# Neural-network predictions for known or invented materials (not simulated directly)

Al0.48Si0.46P0.06O1.79 glass
functional: ML-r2SCAN with HSE06's shift
remark: a learned potential made the glass; this method failed a lab check
predicted Tauc gap: 6.44 eV

amorphous Hf67Co33 oxynitride with 41% N
functional: ML-r2SCAN with HSE06's shift
remark: a learned potential made the glass; this method failed a lab check
predicted Tauc gap: 3.16 eV

amorphous Ti40S37Al23 oxide
functional: ML-r2SCAN with HSE06's shift
remark: a learned potential made the glass; this method failed a lab check
predicted Tauc gap: 4.21 eV

amorphous Si43Ge34Al23 oxide
functional: ML-r2SCAN with HSE06's shift
remark: a learned potential made the glass; this method failed a lab check
predicted Tauc gap: 5.31 eV

Hf0.97Si0.03Ox glass
functional: ML-r2SCAN with HSE06's shift
remark: a learned potential made the glass; this method failed a lab check
predicted Tauc gap: 5.50 eV

lanthanum magnesium oxynitride glass (Mg/(La+Mg) = 0.48, N/(N+O) = 0.46)
functional: ML-r2SCAN with HSE06's shift
remark: a learned potential made the glass; this method failed a lab check
predicted Tauc gap: 2.74 eV

silicon aluminum oxynitride glass (Al/(Si+Al) = 0.37, N/(N+O) = 0.07)
functional: ML-r2SCAN with HSE06's shift
remark: a learned potential made the glass; this method failed a lab check
predicted Tauc gap: 6.20 eV

Sb-Se glass (30 at.% Se, balance Sb)
functional: ML-r2SCAN with HSE06's shift
remark: a learned potential made the glass; this method failed a lab check
predicted Tauc gap: 0.36 eV

amorphous Hf78Nb22 oxide
functional: ML-r2SCAN with HSE06's shift
remark: a learned potential made the glass; this method failed a lab check
predicted Tauc gap: 4.38 eV

Nb0.53Ti0.27Ge0.16Si0.04O2.26 glass
functional: ML-r2SCAN with HSE06's shift
remark: a learned potential made the glass; this method failed a lab check
predicted Tauc gap: 4.21 eV

hafnium zirconium oxynitride glass (Zr/(Hf+Zr) = 0.35, N/(N+O) = 0.33)
functional: ML-r2SCAN with HSE06's shift
remark: a learned potential made the glass; this method failed a lab check
predicted Tauc gap: 3.43 eV

Ti0.36Al0.31Sr0.25Ta0.08O1.64 glass
functional: ML-r2SCAN with HSE06's shift
remark: a learned potential made the glass; this method failed a lab check
predicted Tauc gap: 4.60 eV

Te0.59S0.34As0.07 glass
functional: ML-r2SCAN with HSE06's shift
remark: a learned potential made the glass; this method failed a lab check
predicted Tauc gap: 0.65 eV

amorphous P37Ge34Se29
functional: ML-r2SCAN with HSE06's shift
remark: a learned potential made the glass; this method failed a lab check
predicted Tauc gap: 0.82 eV

Se0.68Te0.23Ge0.09 glass
functional: ML-r2SCAN with HSE06's shift
remark: a learned potential made the glass; this method failed a lab check
predicted Tauc gap: 1.14 eV

Ti0.52Si0.3Zn0.18O1.82 glass
functional: ML-r2SCAN with HSE06's shift
remark: a learned potential made the glass; this method failed a lab check
predicted Tauc gap: 4.30 eV

La0.48Si0.34Al0.18O1.67 glass
functional: ML-r2SCAN with HSE06's shift
remark: a learned potential made the glass; this method failed a lab check
predicted Tauc gap: 6.12 eV

amorphous Hf56Y17Nb14La13 oxide
functional: ML-r2SCAN with HSE06's shift
remark: a learned potential made the glass; this method failed a lab check
predicted Tauc gap: 4.60 eV

As0.58Se0.31Zn0.11 glass
functional: ML-r2SCAN with HSE06's shift
remark: a learned potential made the glass; this method failed a lab check
predicted Tauc gap: 1.15 eV

B0.45Al0.37Ba0.18O1.41 glass
functional: ML-r2SCAN with HSE06's shift
remark: a learned potential made the glass; this method failed a lab check
predicted Tauc gap: 6.41 eV

Ti0.67Nb0.22Ta0.11O2.17 glass
functional: ML-r2SCAN with HSE06's shift
remark: a learned potential made the glass; this method failed a lab check
predicted Tauc gap: 4.07 eV

Se0.61Te0.32Ge0.07 glass
functional: ML-r2SCAN with HSE06's shift
remark: a learned potential made the glass; this method failed a lab check
predicted Tauc gap: 0.94 eV

aluminum yttrium oxynitride glass (Y/(Al+Y) = 0.4, N/(N+O) = 0.51)
functional: ML-r2SCAN with HSE06's shift
remark: a learned potential made the glass; this method failed a lab check
predicted Tauc gap: 3.81 eV

Sb0.38Te0.37As0.25 glass
functional: ML-r2SCAN with HSE06's shift
remark: a learned potential made the glass; this method failed a lab check
predicted Tauc gap: 0.47 eV

amorphous 32.3B2O3·49.6SiO2·18Na2O
functional: ML-r2SCAN with HSE06's shift
remark: a learned potential made the glass; this method failed a lab check
predicted Tauc gap: 6.83 eV

Si0.73Y0.21Ti0.06O1.9 glass
functional: ML-r2SCAN with HSE06's shift
remark: a learned potential made the glass; this method failed a lab check
predicted Tauc gap: 4.87 eV

Hf0.47Mg0.44Ca0.09O1.47 glass
functional: ML-r2SCAN with HSE06's shift
remark: a learned potential made the glass; this method failed a lab check
predicted Tauc gap: 5.54 eV

Te0.63As0.16Ge0.16Ga0.05 glass
functional: ML-r2SCAN with HSE06's shift
remark: a learned potential made the glass; this method failed a lab check
predicted Tauc gap: 0.66 eV

Se0.82Sb0.12Si0.06 glass
functional: ML-r2SCAN with HSE06's shift
remark: a learned potential made the glass; this method failed a lab check
predicted Tauc gap: 1.38 eV

amorphous Zr45W38Al12Si5 oxide
functional: ML-r2SCAN with HSE06's shift
remark: a learned potential made the glass; this method failed a lab check
predicted Tauc gap: 4.28 eV

Ti0.49Pb0.41Nb0.1O1.64 glass
functional: ML-r2SCAN with HSE06's shift
remark: a learned potential made the glass; this method failed a lab check
predicted Tauc gap: 3.60 eV

amorphous P60Zr33Sc7 oxynitride with 50% N
functional: ML-r2SCAN with HSE06's shift
remark: a learned potential made the glass; this method failed a lab check
predicted Tauc gap: 3.67 eV